Rough figures, taken from calculations and perturbed at random

* polar orthorhombic HfO2, Al on Hf's site next to Mg on Hf's site: approximate HSE06 energy released by the reaction Al_Hf(-1) + Mg_Hf(-2) → Al_Hf–Mg_Hf(-3) -0.2 eV